Approximate values from a learned model for real and hypothetical materials (not simulated directly).

Q: What does ML-r²SCAN with HSE06's shift give for amorphous As32Sb23Te16Se29 (remark: a learned potential made the glass; this method failed a lab check)?
A: The predicted Tauc gap is 0.90 eV.